Machine-learning estimates, not calculations

1. bixbyite Y2O3, Lu occupying one Y site paired with Al on the Y sublattice at nearest-neighbour distance: surrogate HSE06 binding energy (positive if they attract) (Fermi level at mid-gap) 0.11 eV
2. C (Fd-3m), interstitial Co next to interstitial vanadium (V, which isn't a vacancy): ML-HSE (remark: shallow levels aren't counted) Ec − ε(0/1+) 2.26 eV
3. rutile SnO2, As_O–V_O pair [+1]: estimated HSE06 activation energy for migration 2.59 eV
4. orthorhombic Si2N2O, Y on the Si sublattice paired with C substituting for O at nearest-neighbour distance: ML-predicted HSE06 association energy for C_O(0) + Y_Si(-1) → C_O–Y_Si(-1) -0.12 eV
5. SiC (P63mc), Nb_i [+4], 4H: ML-predicted r2SCAN migration barrier 2.28 eV
6. β-Si3N4, vacancy on the N site beside As in place of one N atom: ML-estimated HSE06 binding energy associated with As_N(0) + v_N(-2) → As_N–v_N(-2) 1.59 eV
7. cubic Sc2O3 (Ia-3), complex of an oxygen vacancy and a carbon interstitial: ML-estimated HSE06 energy released by the reaction v_O(+2) + C_i(+2) → v_O–C_i(+4) 0.12 eV
8. diamond-cubic Ge, complex of N at a Ge site and a C_i interstitial: ML-HSE06 (remark: shallow levels aren't counted) transition level above valence band (0/-1) 0.52 eV